According to ML-r²SCAN+rVV10, Pnma BaCO3(100) with a Pnma SrCaSn(001) overlayer (remark: this method failed a lab check) has an interfacial work of separation of 0.79 J/m2.

At the ML-r²SCAN+rVV10 level, P6_3/mmc C(0001) with a Cmcm CaPtO3(110) overlayer (remark: this method failed a lab check) shows an interfacial work of separation of 0.48 J/m2.

According to ML-r²SCAN+rVV10, I4_1/amd TbVO4(100) with a P-4m2 InGaSb2(001) [zincblende (100)] overlayer (remark: this method failed a lab check) has an interfacial work of separation of 0.48 J/m2.

According to ML-r²SCAN+rVV10, Pnna BiTaO4(010) with a Fd-3m Bi2Ir2O7(100) overlayer (remark: this method failed a lab check) has an interfacial work of separation of 1.17 J/m2.

According to ML-r²SCAN+rVV10, Pm-3m SrTiO3(100) with a F-43m InP(110) overlayer (remark: this method failed a lab check) has an interfacial work of separation of 0.62 J/m2.

According to ML-r²SCAN+rVV10, I4/mmm ZrAl3(001) on P63mc ZnO(11-20) (remark: this method failed a lab check) has an interfacial work of separation of 2.42 J/m2.

According to ML-r²SCAN+rVV10, P63/mmc La(0001) on R-3m MgAl2Se4(0001) (remark: this method failed a lab check) has an interfacial work of separation of 0.78 J/m2.

According to ML-r²SCAN+rVV10, Pm-3m LaSn3(110) with a Pm-3m NiAl(110) overlayer (remark: this method failed a lab check) has an interfacial work of separation of 1.86 J/m2.

At the ML-r²SCAN+rVV10 level, I4/mmm Ca4Sb2O(001) with a C2/c CaGa4O7(100) overlayer (remark: this method failed a lab check) shows an interfacial work of separation of 1.77 J/m2.

At the ML-r²SCAN+rVV10 level, P4_2/mnm SnO2(100) with a P-3m1 Pr2O2Se(0001) overlayer, fit 2 (remark: this method failed a lab check) shows an interfacial work of separation of 1.22 J/m2.

According to ML-r²SCAN+rVV10, F-43m ScNiSb(100) with a F-43m CuCl(100) overlayer (remark: this method failed a lab check) has an interfacial work of separation of 1.62 J/m2.

According to ML-r²SCAN+rVV10, P-3m1 Ge2Sb2Te5(0001) with a Pnma BaSi2O5(100) overlayer (remark: this method failed a lab check) has an interfacial work of separation of 0.23 J/m2.

According to ML-r²SCAN+rVV10, Pnma YScO3(001) with a Pm-3m RuAl(110) overlayer (remark: this method failed a lab check) has an interfacial work of separation of 2.02 J/m2.

At the ML-r²SCAN+rVV10 level, P6_3/mmc TiSe(10-10) with a P6_3mc ZnO(10-10) overlayer (remark: this method failed a lab check) shows an interfacial work of separation of 1.31 J/m2.

At the ML-r²SCAN+rVV10 level, Pnna SiAsS(001) with a Pm-3n Mo3Ga(100) overlayer (remark: this method failed a lab check) shows an interfacial work of separation of 1.92 J/m2.

At the ML-r²SCAN+rVV10 level, Ibam Ba2ZnAs2(110) with a Pnma SnS(100) overlayer (remark: this method failed a lab check) shows an interfacial work of separation of 0.61 J/m2.

According to ML-r²SCAN+rVV10, C2/c BiO2(100) with a Fm-3m CoSi2(111) overlayer (remark: this method failed a lab check) has an interfacial work of separation of 2.00 J/m2.

According to ML-r²SCAN+rVV10, Cmc2_1 Ag5SbS4(010) with a P6_3mc ZnS(10-10) [4H polytype] overlayer, fit 2 (remark: this method failed a lab check) has an interfacial work of separation of 0.55 J/m2.

At the ML-r²SCAN+rVV10 level, I-42d CuBSe2(101) with a Pnna GeAsSe(001) overlayer, fit 3 (remark: this method failed a lab check) shows an interfacial work of separation of 0.43 J/m2.

According to ML-r²SCAN+rVV10, P3_221 SiO2(01-11) with a P-3m1 SnS2(0001) overlayer, fit 2 (remark: this method failed a lab check) has an interfacial work of separation of 0.42 J/m2.

According to ML-r²SCAN+rVV10, Fm-3m CaTe(100) on C2/m GaTe(20-1) (remark: this method failed a lab check) has an interfacial work of separation of 0.24 J/m2.

At the ML-r²SCAN+rVV10 level, P42/mnm IrO2(100) on I23 Bi12SiO20(110) (remark: this method failed a lab check) shows an interfacial work of separation of 1.27 J/m2.

At the ML-r²SCAN+rVV10 level, P4_2/mnm GeO2(110) with an I4_1md NbP(001) overlayer, fit 2 (remark: this method failed a lab check) shows an interfacial work of separation of 2.77 J/m2.

According to ML-r²SCAN+rVV10, P63/mmc BaAgSb(10-12) on Cmcm InBr(110) (remark: this method failed a lab check) has an interfacial work of separation of 0.72 J/m2.

According to ML-r²SCAN+rVV10, Pbca PtSe2(001) with a Fm-3m YN(100) overlayer (remark: this method failed a lab check) has an interfacial work of separation of 0.68 J/m2.

According to ML-r²SCAN+rVV10, R-3 ZnPdF6(01-12) with a Pnma Bi2S3(100) overlayer (remark: this method failed a lab check) has an interfacial work of separation of 0.38 J/m2.

At the ML-r²SCAN+rVV10 level, R-3c TeO3(0001) with an I4_1/amd Sn(100) overlayer (remark: this method failed a lab check) shows an interfacial work of separation of 3.34 J/m2.

According to ML-r²SCAN+rVV10, Fd-3m HfMo2(100) with a P6_3/mmc InSe(0001) overlayer (remark: this method failed a lab check) has an interfacial work of separation of 2.59 J/m2.

According to ML-r²SCAN+rVV10, P6_3/mmc CaIn2P2(10-10) with a R-3m KLaO2(10-14) overlayer (remark: this method failed a lab check) has an interfacial work of separation of 0.59 J/m2.

At the ML-r²SCAN+rVV10 level, Pca2_1 ZrO2(100) with an I4/mmm XeF2(101) overlayer (remark: this method failed a lab check) shows an interfacial work of separation of 0.79 J/m2.

At the ML-r²SCAN+rVV10 level, Fm-3m HfN(100) with a Pnma SrZrO3(001) overlayer (remark: this method failed a lab check) shows an interfacial work of separation of 2.19 J/m2.

At the ML-r²SCAN+rVV10 level, P2_1/c Ca3WO6(10-1) with a Fm-3m ThP(100) overlayer (remark: this method failed a lab check) shows an interfacial work of separation of 1.66 J/m2.